The following values are all machine-learning estimates of the named functional's results, rather than calculations or measurements. Some random noise has been added.

In the ML-HSE06 description of the nearest-neighbour pair of interstitial S and one As atom in place of a host Y atom in bixbyite Y2O3, the neutral binding energy (referenced to the two isolated neutral defects, positive if pairing is favoured) is about 4.6 eV.
Result for substitutional Se at the SiGe(001) face beneath a layer of ScGe (remark: an idealized interface), ML-r2SCAN level, segregation energy (minimum dopant energy over interface sites minus its energy within the semiconductor): -1.3 eV.
Within the ML-r2SCAN approximation, the relaxed separation energy per unit area for a film of Pb(001) on C40-type TaSi2(11-21) with Cl at 13.0 atoms per nm² at the interface (remark: not checked against measurements) takes the value about 0.8 J/m².
We report the ML-HSE06 incremental binding energy (separate cluster and interstitial minus the combined complex, all neutral) for the defect in germanium made by adding Pd at an interstitial site to the vacancy-centred GaV cluster as 3.2 eV.
What does ML-HSE06 give for the total complex binding energy (summed formation energies of the neutral constituents minus that of the neutral cluster) of a cluster of two As and one Mg substituted next to a vacancy in germanium? 5.2 eV.
In the ML-HSE06 description of substitutional Sc on the Ga site paired with the W_i defect at nearest-neighbour distance in InGaAs2, the defect-pair binding energy (all species neutral, positive for attraction) is about 0.7 eV.
For a system consisting of one Li atom in an interstitial position placed at the Sb-on-Ge(110) interface (remark: an idealized interface), the ML-r2SCAN energy of segregation (dopant at the optimal interface site minus dopant in the semiconductor) is -1.1 eV.
Going by ML-r2SCAN, the interface segregation energy (referenced to the dopant inside the semiconductor, negative if the best interface site attracts it) for a substitutional Mg atom at the interface that SiGe(001) forms with Pd3Pb (remark: an idealized interface) should be about -2.2 eV.
